Formula & Space group & Case & Theory & Remark & Result \\
\hline
TaPt₃ on top of InAlAs₂(001) & - & - & ML-r2SCAN with HSE06 band edges & this method failed a lab check & Φ_Bn 0.64 eV \\
YIr2 on Ga2AsP(001) & - & - & ML-DFT-r2SCAN & - & γ_int 0.29 J m-2 \\
monoclinic Ca₈Ni₈ZrO₄(AsO₄)₇F₈(100) surface & C2 & - & ML-DFT-r2SCAN & - & specific surface energy 0.88 J m-2 \\
Cu3GaSc2Se6 & C2 & Zn on Sc's site & ML-DFT-HSE06 & further charges may be stable & (0/-) thermodynamic transition level above the valence band edge 0.01 eV \\
rhombohedral EuMg₂P₄Ir₂Pt₂(0001) surface & R3m & - & ML-DFT-r2SCAN & - & work function Φ 3.68 eV \\
Co3Al2B2 & P2/m & (001) surface & ML-DFT-r2SCAN & - & work function Φ 4.35 eV \\
cubic Co & Fm-3m & dilute Si solute & ML-DFT-r2SCAN & - & solution energy relative to the elemental solute -1.11 eV \\
Sr2Ba2MgAs2O2 & P-6m2 & - & ML-DFT-r2SCAN & - & estimated band gap E_g 1.47 eV \\